The following values are all machine-learning estimates of the named functional's results, rather than calculations or measurements. Some random noise has been added.

ML-hybrid DFT (HSE06) E_bind for neutral defects (isolated defects minus complex) for Mg on Si's site next to interstitial Hf in zinc-blende SiGe (F-43m, an ordered alloy): 1.7 eV.
Method: ML-DFT (r2SCAN); property: interfacial work of separation; structure: the CuPd(110)-on-delafossite-structured PdCoO2(01-12) interface carrying oxygen at a coverage of 0.50 ML (remark: not checked against measurements); value: 1.7 J/m2.
The ML-DFT (r2SCAN) value of the segregation energy per atom (most stable interface position minus a position inside the semiconductor) for an interface between Mo and Ge(111) containing nickel at an interstitial site (remark: an idealized interface) is -1.8 eV.
If you need the relaxed work of adhesion for Rh(111) deposited over a sheet density of 3.5e14 nitrogen atoms per cm² on monazite-structured LaPO4(010) (remark: not checked against measurements), ML-DFT (r2SCAN) gives 0.4 J/m2.
Within the ML-DFT (r2SCAN) approximation, the dopant segregation energy for an interstitial aluminum atom at an interface site in the amorphous Y0.8Ta0.2O1.7/SiGe3(001) stack (remark: an idealized interface; a learned potential made the glass) takes the value -4.1 eV.
In the case of Pd(111)/ZrO2(210) (polar orthorhombic hafnia type) with fluorine at a coverage of 0.94 ML between film and substrate (remark: not checked against measurements), the work of separation (relaxed separated slabs minus the joined interface, per unit area, with the impurity on its preferred side) from ML-DFT (r2SCAN) is 1.1 J/m2.
